To the reader: each result here is what a machine-learned model estimates the named functional would give, not a calculation or measurement. Some random noise has been added.

For the Mo_i defect at the Ge (111) face beneath a layer of Ti2Pd (remark: an idealized interface), the segregation energy at the estimated r²SCAN level of theory is -2.83 eV.
For the O interstitial at the YPb2/Si (001) interface (remark: an idealized interface), the solute segregation energy (energy with the dopant at its preferred interface site less that with it in the semiconductor) at the estimated r²SCAN level of theory is -0.6 eV.
Within estimated r²SCAN, the segregation energy (minimum dopant energy over interface sites minus its energy within the semiconductor) for an extra Zr atom between lattice sites at an interface site in the Er5Si3 (Mn5Si3 type)/SiGe (001) stack (remark: an idealized interface) comes to -2.7 eV.
Within estimated r²SCAN, the interfacial segregation energy for interstitial Pd at the interface between IrSi and Si (110) (remark: an idealized interface) comes to about -1.5 eV.
The short answer is that the estimated r²SCAN segregation energy (dopant energy at the best interface site minus that inside the semiconductor) for an extra Cu atom between lattice sites at the interface that Si (001) forms with a-Tb2O3 (remark: an idealized interface; a learned potential made the glass) is -1.4 eV.
Modelling interstitial Na at the boundary between Si (110) and a film of TaIr3 (remark: an idealized interface) with estimated r²SCAN, one finds that the segregation energy (energy change on moving the dopant from inside the semiconductor to its most stable interface site) is -1.72 eV.
The estimated r²SCAN data give the interface segregation energy for NiGe on Si (001) with the Pd_i defect at the interface (remark: an idealized interface) as about -1.71 eV.
Estimated r²SCAN segregation energy per dopant atom for one Li atom in an interstitial position at an interface site in the Sc2Pt/Si (111) stack (remark: an idealized interface): 0.10 eV.
